Estimated by a model fitted to DFT

Calculations on Ag on Hf's site next to N on O's site in HfO2 (Pca21) with estimated HSE06 yield a binding energy (attraction positive) for Ag_Hf(-2) + N_O(+2) → Ag_Hf–N_O(0) of 2.77 eV.
Calculations on a gallium dopant on a silicon site adjacent to a vanadium dopant on a silicon site in 4H-SiC (P63mc, no. 186) with surrogate HSE06 (remark: shallow levels aren't counted) yield an acceptor ionization energy (-1/0) of 1.57 eV.
Calculations on the B-on-Si substitution directly beside one K atom in an interstitial position in Si2N2O (Cmc21) with estimated HSE06 yield a E_B (neutral) of 6.08 eV.
With ML-estimated HSE06, we obtain for the Mn_i defect immediately neighbouring Ti occupying one Al site in wurtzite AlN (remark: shallow levels aren't counted) a +2/+1 level below the conduction band minimum of 3.2 eV.
With ML-HSE06, we obtain for the In_Ga substitutional defect and the Mn_i defect on neighbouring sites in hexagonal GaN (remark: shallow levels aren't counted) a +2/+1 transition level relative to the CBM (downward) of 1.59 eV.
With ML-predicted HSE06, we obtain for a complex of the Be_Al substitutional defect and a single Ca atom replacing Al at nearest-neighbour separation in α-Al2O3 (R-3c) an energy released by the reaction Be_Al(0) + Ca_Al(0) → Be_Al–Ca_Al(0) of 1.14 eV.
With surrogate HSE06, we obtain for Sb on Si's site next to interstitial Na in silicon an energy lowering upon pairing, Sb_Si(+1) + Na_i(+1) → Sb_Si–Na_i(+2) of -0.39 eV.